At the ML-DFT (r2SCAN) level, the (116) surface plane of CaGd2Al2FeS9 in I-4m2 shows an E_surf of 0.55 J/m². At the ML-DFT (r2SCAN) level, Tl2CrGe3O9 in P63/m shows an ε_inf of 4.33. According to ML-r²SCAN+rVV10, LaSn3Pb2S10 in Pbcn has a formation energy per atom of -0.80 eV atom⁻¹. According to ML-HSE06 + SOC, the In0.25Al0.125Ga0.625As–GaSb0.1875As0.8125 heterointerface on a (110) InP substrate (remark: this method failed a lab check) has a conduction band lineup (second layer measured from the first layer) of 0.01 eV. At the ML-r²SCAN+rVV10 level, the NiSi2(110)/ML BiOI contact shows a rigid work of separation of 0.29 J/m². At the ML-DFT (r2SCAN) level, crystalline Nb3Ir deposited on amorphous ZrO2, with 2 O/nm² at the interface (remark: a learned potential made the glass; this method failed a lab check) shows an effective work function of the metal on the dielectric of 3.86 eV. According to ML-r²SCAN+rVV10, a film of Ga(010) on Si3N4(0001) (α-silicon nitride structure) (remark: this method failed a lab check) has an ideal work of separation (W_sep) of 1.54 J/m². At the ML-r²SCAN+rVV10 level, AlHfF7 in Cm shows an electron band mass of 3.9 m₀. At the ML-HSE06 + SOC level, In0.1875Al0.0625Ga0.75Sb/Al0.125Ga0.875Sb on MgSe0.1875Te0.8125(110) (remark: this method failed a lab check) shows a valence band lineup (first layer measured from the second layer) of 0.01 eV. At the ML-DFT (r2SCAN) level, crystalline TiZrN2 deposited on amorphous SiO2 (remark: a learned potential made the glass; this method failed a lab check) shows an effective work function of the metal on the dielectric of 3.27 eV. According to ML-DFT (r2SCAN), Cu2InF6 in Pnnm has a predicted bandgap of 0.00 eV. At the ML-DFT (r2SCAN) level, ZnScGaO4 in Imma (remark: without LO-TO splitting) shows an ω_max(Γ) of 666 1/cm. According to ML-DFT (r2SCAN), ZrSi2O6 in P-31m (temperature: 300) has an isotropic average of the lattice thermal conductivity tensor at 300 K without isotopic disorder (phonon Boltzmann equation, r2SCAN meta-GGA) of 25.7 W/(m·K). According to ML-r²SCAN+U, a neutral Fe vacancy in Fe7Sc(PO4)8 in P1 (Fe-rich) has a defect formation enthalpy ΔHf of 8.77 eV. According to ML-r²SCAN+rVV10, the Fe(110)/ML PtSe2 contact has a rigid work of separation of 1.81 J/m². According to ML-r²SCAN+D3, amorphous AsSbTeSe (atomic ratio As:Sb:Te:Se = 37:5:15:43) (remark: a learned potential made the glass) has an energy of formation per atom of 0.00 eV atom⁻¹. According to ML-hybrid DFT (HSE06), BaCrB3O7 in Cmme has an ε_inf of 3.47. At the ML-r²SCAN+rVV10 level, a MnSb(10-10)/PtGe(001) stack, coincidence cell 2 (remark: this method failed a lab check) shows a separation work of 1.50 J/m². According to ML-r²SCAN+U, Ca3Cr3(PO4)4 in P-1 has a shear modulus of 41.5 GPa. At the ML-hybrid DFT (HSE06) level, the (21-1) surface of LiCo2F6 in C2 (from the bulk band edges) shows an ionisation energy of 8.94 eV. At the ML-r²SCAN with HSE06 band edges level, the Sc vacancy (VSc) in ScInS2 in C2/c (in the growth that favours it most) (remark: further charges may be stable) shows an energy of defect formation with the Fermi level at the gap centre of -0.21 eV. At the ML-DFT (r2SCAN) level, the (20-21) surface plane of ReB3 in P63/mmc shows a WF of 5.22 eV. According to ML-r²SCAN+rVV10 with HSE06 band edges, the BaPdS2(110)/SiGe(110) heterointerface has a valence band lineup (film measured from the substrate) of -0.94 eV. According to ML-HSE06 + SOC, the GaSb–In0.1875Al0.625Ga0.1875As0.1875Sb0.8125 heterointerface on a (001) AlSb substrate (remark: this method failed a lab check) has a valence band lineup (first layer measured from the second layer) of 0.37 eV. According to ML-r²SCAN with HSE06 band edges, the Ni vacancy (VNi) in Ag2SnNiS4 in Pmn21 (in the growth that favours it most) (remark: further charges may be stable) has an energy of defect formation with the Fermi level at the gap centre of 1.14 eV. According to ML-DFT (r2SCAN), Os5As4O6 in P21/c has a predicted bandgap of 0.00 eV. At the ML-DFT (r2SCAN) level, the (100) surface plane of NiCu in Pm-3m shows an E_surf of 2.17 J/m². According to ML-r²SCAN+rVV10 with HSE06 band edges, the MnS(100)/RbLaO2(10-14) heterointerface, coincidence cell 2 has a valence band lineup (film measured from the substrate) of 1.99 eV. According to ML-r²SCAN with HSE06 band edges, F incorporated on the O sublattice (FO) in LaAl3(GaO3)4 in R32 (in the growth that favours it most) (remark: further charges may be stable) has an energy of defect formation with the Fermi level at the gap centre of 0.05 eV. According to ML-r²SCAN with HSE06's shift, amorphous B–Si–Ca–O (25.4 at.% B, 9 at.% Si, 4.7 at.% Ca and 60.9 at.% O) (remark: a learned potential made the glass; this method failed a lab check) has a predicted Tauc bandgap Eg of 7.33 eV. At the ML-r²SCAN+rVV10 level, a film of Ag(001) on Mo2N(001) (anti-anatase structure) (remark: this method failed a lab check) shows an ideal work of separation (W_sep) of 2.27 J/m². According to ML-DFT (r2SCAN), CdCo deposited on amorphous ZrO2, with 2 O/nm² at the interface (remark: a learned potential made the glass) has an unrelaxed work of adhesion of 1.52 J/m².